Estimates for ideal, clean interfaces

Cu(111) on a Zr5Te4(100) substrate was studied in surrogate r2SCAN+rVV10, where its separation work equals 1.11 J m⁻².
Ni3P(110) on a Ti(10-10) substrate was studied in surrogate r2SCAN+rVV10, where its separation work equals 4.32 J m⁻².
Within surrogate r2SCAN+rVV10, Pd2Si(0001) covered by In(101) (remark: this method has passed no lab check, and failed one on pairs that react) is found to have an ideal work of separation (W_sep) of 2.06 J m⁻².
MgB2(0001) on a Bi(0001) substrate was studied in surrogate r2SCAN+rVV10, where its separation work equals 1.05 J m⁻².
CoAl(111) on an YCuS2(001) substrate was studied in surrogate r2SCAN+rVV10 (remark: this method failed a lab check: work of separation), where its separation work equals 1.6 J m⁻².
Within surrogate r2SCAN+rVV10, Os(10-10) on a NiGe(101) substrate is found to have a separation work of 4.15 J m⁻².
CoSn(10-10) on a ZrPtGe(100) substrate was studied in surrogate r2SCAN+rVV10, where its separation work equals 3.43 J m⁻².
Within surrogate r2SCAN+rVV10, Ti4O5(100) on a HfRu(100) substrate is found to have a separation work of 3.55 J m⁻².